| formula | functional | remark | mass density (ρ) [g cm⁻³] |
|---|---|---|---|
| amorphous Zr52As48 oxide | ML-r2SCAN+rVV10 | a learned potential made the glass | 4.72 |
| amorphous Sb25Ge10Te55S10 | ML-r2SCAN+rVV10 | a learned potential made the glass | 5.47 |
| amorphous Sn53Ge25In22 oxide | ML-r2SCAN+rVV10 | a learned potential made the glass | 6.15 |
| amorphous 33.3Al₂O₃·55.1HfO₂·11.6Y₂O₃ | ML-r2SCAN+rVV10 | a learned potential made the glass | 6.30 |
| amorphous Y90Co6Ir4 oxide | ML-r2SCAN+rVV10 | a learned potential made the glass | 5.32 |
| a-Y₄₄Sb₂₂Te₃₄ | ML-r2SCAN+rVV10 | a learned potential made the glass | 5.54 |
| amorphous 51.6B₂O₃·43.8MgO·4.7P₂O₅ | ML-r2SCAN+rVV10 | a learned potential made the glass | 2.30 |
| a-Si₀.₇₄Al₀.₂₆O₁.₀₁₄N₀.₅₇₁ | ML-r2SCAN+rVV10 | a learned potential made the glass | 2.76 |
| amorphous Sn31In26Ga24Zn19 oxide | ML-r2SCAN+rVV10 | a learned potential made the glass | 6.26 |
| amorphous Ni36Sr24N40 | ML-r²SCAN | a learned potential made the glass | 4.91 |
| amorphous As25Ge23Se52 | ML-r2SCAN+rVV10 | a learned potential made the glass | 4.40 |
| amorphous 75.9PbO·21.5HfO₂·2.6Nb₂O₅ | ML-r2SCAN+rVV10 | a learned potential made the glass | 8.27 |
| amorphous Co46Fe43B11 | ML-r²SCAN | a learned potential made the glass | 8.03 |
| amorphous 60Ta₂O₅·40CaO | ML-r2SCAN+rVV10 | a learned potential made the glass | 6.90 |
| amorphous Ta78Hf15Ti7 | ML-r²SCAN | a learned potential made the glass | 14.93 |
| a-Fe₉As₂₁Te₇₀ | ML-r2SCAN+rVV10 | a learned potential made the glass | 5.51 |
| amorphous Zr67Hf33 oxynitride with 50% N | ML-r2SCAN+rVV10 | a learned potential made the glass | 7.07 |
| Nb₇₀Ge₁₅As₁₅ amorphous alloy | ML-r2SCAN+rVV10 | a learned potential made the glass | 7.81 |
| amorphous 49.4SiO₂·38.2BaO·12.4Al₂O₃ | ML-r2SCAN+rVV10 | a learned potential made the glass | 3.74 |
| a-Si₀.₈₄Sr₀.₁₆O₀.₉₃₉N₀.₆₀₁ | ML-r2SCAN+rVV10 | a learned potential made the glass | 2.99 |
| amorphous 37Ga₂O₃·63HfO₂ | ML-r2SCAN+rVV10 | a learned potential made the glass | 7.33 |
| a-Al₀.₅Hf₀.₃₃Zr₀.₁₇O₀.₃₁₈N₀.₉₅₅ | ML-r2SCAN+rVV10 | a learned potential made the glass | 6.27 |
| a-Ga₂₆Ag₂₁Ge₃₁Se₂₂ | ML-r2SCAN+rVV10 | a learned potential made the glass | 6.06 |
| amorphous 66HfO₂·34TiO₂ | ML-r2SCAN+rVV10 | a learned potential made the glass | 7.75 |
| amorphous Si55Sn40Co5 oxide | ML-r2SCAN+rVV10 | a learned potential made the glass | 3.92 |
| amorphous Al60Zr22Co12Ti6 | ML-r²SCAN | a learned potential made the glass | 4.68 |
| amorphous Co64B23Fe13 | ML-r²SCAN | a learned potential made the glass | 8.13 |
| amorphous 68ZrO₂·28.9HfO₂·3.1Al₂O₃ | ML-r2SCAN+rVV10 | a learned potential made the glass | 6.55 |
| amorphous Ga33Hf27Sn25Zn15 oxide | ML-r2SCAN+rVV10 | a learned potential made the glass | 6.93 |
| Ti₅₀Ta₁₄B₃₆ amorphous alloy | ML-r²SCAN | a learned potential made the glass | 6.74 |
| amorphous Sb44In3Se53 | ML-r2SCAN+rVV10 | a learned potential made the glass | 5.37 |
| a-Ta₀.₄₁Mg₀.₃₃La₀.₂₆O₀.₈₇₂N₀.₅₈₂ | ML-r2SCAN+rVV10 | a learned potential made the glass | 6.86 |